Estimated by a model fitted to DFT

1. β-Ga<sub>2</sub>O<sub>3</sub>, interstitial N atom adjacent to a F dopant on an O site: ML-estimated hybrid DFT (HSE06) (remark: shallow levels aren't counted) (+1/0) thermodynamic transition level above the valence band edge 1.91 eV
2. aluminum nitride AlN, Mg dopant on an Al site adjacent to a C dopant on an Al site: ML-estimated hybrid DFT (HSE06) (remark: shallow levels aren't counted) (-2/-3) thermodynamic transition level above the valence band edge 5.44 eV
3. 4H-SiC [P63mc], vanadium (V, which isn't a vacancy) on Si's site next to interstitial Li: ML-hybrid DFT (HSE06) (remark: shallow levels aren't counted) (+2/+1) thermodynamic transition level above the valence band edge 0.63 eV
4. cubic In<sub>2</sub>O<sub>3</sub>, Mg dopant on an In site adjacent to a Fe dopant on an In site: estimated hybrid DFT (HSE06) (remark: shallow levels aren't counted) (+1/0) thermodynamic transition level above the valence band edge 0.5 eV
5. m-HfO<sub>2</sub>, interstitial Cu atom adjacent to a Nb dopant on a Hf site: ML-hybrid DFT (HSE06) (remark: shallow levels aren't counted) (+2/+1) thermodynamic transition level above the valence band edge 3.43 eV
6. α-Al<sub>2</sub>O<sub>3</sub> [R-3c], Sb dopant on an Al site adjacent to a Be dopant on an Al site: estimated hybrid DFT (HSE06) (remark: shallow levels aren't counted) (+2/+1) thermodynamic transition level above the valence band edge 0.29 eV
7. cubic BAs [F-43m], Cl on As's site next to interstitial H: ML-estimated hybrid DFT (HSE06) (remark: shallow levels aren't counted) (+1/0) thermodynamic transition level above the valence band edge 1.24 eV
8. C [Fd-3m], Te on C's site next to interstitial H: ML-predicted hybrid DFT (HSE06) (remark: shallow levels aren't counted) (+2/+1) thermodynamic transition level above the valence band edge 0.17 eV